TaRuTe₄ bilayer by ML-r²SCAN+rVV10 (remark: this method failed a lab check) => work of separation 0.365 J/m²